Surrogate-model predictions

{"compound": "RbYS₂(0001) on top of RbTbSe₂(112̄0)", "method": "ML-predicted r²SCAN+rVV10", "ideal work of separation (W_sep) [J/m²]": 0.28}
{"compound": "AuZn(100) on top of NdS(100)", "method": "ML-predicted r²SCAN+rVV10", "ideal work of separation (W_sep) [J/m²]": 1.61}
{"compound": "Hf₃Te₂(001) on top of Ni₃S₂(011̄2)", "method": "ML-predicted r²SCAN+rVV10", "ideal work of separation (W_sep) [J/m²]": 1.03}
{"compound": "Pm-3m VIr3(111) on I4/mmm TaNi2(112)", "method": "ML-predicted r²SCAN+rVV10", "ideal work of separation (W_sep) [J/m²]": 4.93}
{"compound": "ZrNi₃(101̄0) on top of NiB(111)", "method": "ML-predicted r²SCAN+rVV10", "ideal work of separation (W_sep) [J/m²]": 4.14}
{"compound": "TaNi₃(001) on top of TaSb₂(001)", "method": "ML-predicted r²SCAN+rVV10", "ideal work of separation (W_sep) [J/m²]": 4.11}
{"compound": "V₃Sb(100) on top of Mo(100)", "method": "ML-predicted r²SCAN+rVV10", "ideal work of separation (W_sep) [J/m²]": 4.89}
{"compound": "Na(110) on Y2SiO5(−111) (X2 oxyorthosilicate structure)", "method": "ML-predicted r²SCAN+rVV10", "remark": "this method failed a lab check: a work of adhesion's change between two substrates", "separation work [J/m²]": 0.79}
{"compound": "P6/mmm LaGa2(10-11) on Pm-3m LaMg(100)", "method": "ML-predicted r²SCAN+rVV10", "ideal work of separation (W_sep) [J/m²]": 1.84}
{"compound": "Pnma TiSi(110) on P42/mnm FeF2(110)", "method": "ML-predicted r²SCAN+rVV10", "remark": "this method failed a lab check: work of separation", "ideal work of separation (W_sep) [J/m²]": 1.37}
{"compound": "Nb₃Si(100) on top of FeNi₃(100)", "method": "ML-predicted r²SCAN+rVV10", "ideal work of separation (W_sep) [J/m²]": 4.6}
{"compound": "NiSi₂(110) on top of BaMoO₄(001)", "method": "ML-predicted r²SCAN+rVV10", "remark": "this method failed a lab check: work of separation", "ideal work of separation (W_sep) [J/m²]": 0.47}
{"compound": "PdCu₃(111) on top of LaZn₅(0001)", "method": "ML-predicted r²SCAN+rVV10", "ideal work of separation (W_sep) [J/m²]": 3.42}
{"compound": "PtGe(101) on top of RbO(011)", "method": "ML-predicted r²SCAN+rVV10", "remark": "this method failed a lab check: work of separation", "ideal work of separation (W_sep) [J/m²]": 0.57}
{"compound": "Pmmn CuTe(001) on C2/c Bi2Se3O10(110)", "method": "ML-predicted r²SCAN+rVV10", "remark": "this method failed a lab check: work of separation", "ideal work of separation (W_sep) [J/m²]": 0.22}
{"compound": "Pt₂Ge₃(100) on top of SnTe(110)", "method": "ML-predicted r²SCAN+rVV10", "remark": "this method failed a lab check: work of separation", "ideal work of separation (W_sep) [J/m²]": 1.36}